Rough figures, taken from calculations and perturbed at random

{"compound": "h-BN", "system": "substitutional C impurity at the B site (C_B)", "method": "approximate HSE06", "transition level above valence band (+1/0) [eV]": 3.61}
{"compound": "c-In2O3", "system": "F–N defect pair (F_i–N_O)", "method": "approximate HSE06", "remark": "N_O–F_i(+3) can rearrange into a lower defect; N_O–F_i(+3) is lower with its parts further apart; N_O–F_i(+1) can rearrange into a lower defect; the host may rearrange around N_O–F_i(+1); N_O–F_i can rearrange into a lower defect", "transition level above valence band (+3/+1) [eV]": 0.43}
{"compound": "β-Si3N4", "system": "P–P defect pair (P_Si–P_Si)", "method": "approximate HSE06", "remark": "some electrons of P_Si–P_Si(-4) may be the host's own; P_Si–P_Si(-4) may not be converged", "transition level above valence band (-2/-4) [eV]": 5.15}
{"compound": "ferroelectric orthorhombic HfO2", "system": "Mg–F defect pair (Mg_Hf–F_O)", "method": "approximate HSE06", "remark": "the host may rearrange around F_O–Mg_Hf(+1)", "transition level above valence band (+1/-1) [eV]": 1.29}
{"compound": "wurtzite AlN", "space_group": "#186", "system": "N–Ga defect pair (N_i–Ga_Al)", "method": "approximate HSE06", "transition level above valence band (+1/0) [eV]": 2.47}
{"compound": "CaF2", "space_group": "Fm-3m", "system": "vacancy of Ca next to interstitial F", "method": "approximate HSE06", "transition level above valence band (0/-1) [eV]": 1.08}
{"compound": "quartz (SiO2)", "space_group": "#154", "system": "P–N defect pair (P_Si–N_O)", "method": "approximate HSE06", "remark": "the host may rearrange around N_O–P_Si(-2)", "transition level above valence band (0/-2) [eV]": 7.52}
{"compound": "α-Al2O3", "system": "Zn–N defect pair (Zn_Al–N_O)", "method": "approximate HSE06", "transition level above valence band (-1/-2) [eV]": 3.8}
{"compound": "wurtzite ZnO", "space_group": "P63mc", "system": "Ga on Zn's site next to Sn on Zn's site", "method": "approximate HSE06", "transition level above valence band (+3/+1) [eV]": 2.36}
{"compound": "C", "space_group": "#227", "system": "S–Al defect pair (S_C–Al_C)", "method": "approximate HSE06", "transition level above valence band (0/-1) [eV]": 4.34}
{"compound": "rock-salt MgO", "system": "Na–Na defect pair (Na_Mg–Na_Mg)", "method": "approximate HSE06", "transition level above valence band (-1/-2) [eV]": 0.94}
{"compound": "beta-Ga2O3", "system": "vacancy–Zr defect pair (Va_Ga–Zr_Ga)", "method": "approximate HSE06", "remark": "the host may rearrange around Zr_Ga–v_Ga(+1); Zr_Ga–v_Ga can rearrange into a lower defect", "transition level above valence band (+1/0) [eV]": 1.37}
{"compound": "tungstenite (WS2)", "space_group": "#194", "system": "Re–O defect pair (Re_W–O_S)", "method": "approximate HSE06", "remark": "at or just beyond a band edge in HSE06", "transition level above valence band (0/-1) [eV]": 1.48}
{"compound": "monoclinic ZrO2", "space_group": "#14", "system": "Ca–Al defect pair (Ca_Zr–Al_Zr)", "method": "approximate HSE06", "remark": "the host may rearrange around Al_Zr–Ca_Zr(0); the host may rearrange around Al_Zr–Ca_Zr(-1)", "transition level above valence band (0/-1) [eV]": 0.98}
{"compound": "rhombohedral perovskite LaAlO3", "system": "vacancy–Mg defect pair (Va_La–Mg_Al)", "method": "approximate HSE06", "remark": "the host may rearrange around Mg_Al–v_La(+1); a lower state of Mg_Al–v_La(+1) may be missing; the host may rearrange around Mg_Al–v_La(0)", "transition level above valence band (+1/0) [eV]": 0.19}
{"compound": "Cu2 O1", "space_group": "#224", "system": "Zn–Zn defect pair (Zn_Cu–Zn_Cu)", "method": "approximate HSE06", "transition level above valence band (+1/0) [eV]": 0.93}
{"compound": "rutile SnO2", "space_group": "P42/mnm", "system": "vacancy of O next to a vacancy of O", "method": "approximate HSE06", "remark": "at or just beyond a band edge in HSE06", "transition level above valence band (+2/+1) [eV]": 2.89}